ML-r²SCAN predicts that a Pd2Ga contact to β-Ga2O3(010) has an interfacial energy of 1.86 J/m2. ML-r²SCAN gives a RuGa contact to Ga2AsSb(001) an interfacial energy of 0.72 J/m2. ML-r²SCAN gives an Ir2Si contact to InGaAs2(001) an interfacial energy of 1.05 J/m2. ML-r²SCAN gives a PtSn contact to CdSe(10-10) an interfacial energy of 0.86 J/m2. ML-r²SCAN gives TaPd3 on AlGaAs2(110) an interfacial energy of 0.62 J/m2. ML-r²SCAN gives a NbAl3 contact to SiGe(110) an interfacial energy of 1.29 J/m2. ML-r²SCAN gives a Ni contact to InGaAs2(110) an interfacial energy of 0.79 J/m2. ML-r²SCAN gives a HfSi contact to AlGaN2(10-10) an interfacial energy of 1.02 J/m2. ML-r²SCAN gives a Mg2Y contact to diamond(100) an interfacial energy of 2.85 J/m2. ML-r²SCAN gives IrGe on AlN(10-10) an interfacial energy of 2.17 J/m2. ML-r²SCAN gives a VAu2 contact to InAlP2(110) an interfacial energy of 0.68 J/m2. ML-r²SCAN predicts that a La2Ni3 contact to SiGe(100) has an interfacial energy of -1.37 J/m2. ML-r²SCAN gives a RuB2 contact to Ga2AsP(001) an interfacial energy of 1.52 J/m2. ML-r²SCAN predicts that a V3Sb contact to diamond(100) has an interfacial energy of 3.72 J/m2. ML-r²SCAN gives a MgY contact to Si(100) an interfacial energy of -0.73 J/m2. ML-r²SCAN predicts that a TiZn3 contact to Ga2AsP(110) has an interfacial energy of 0.62 J/m2.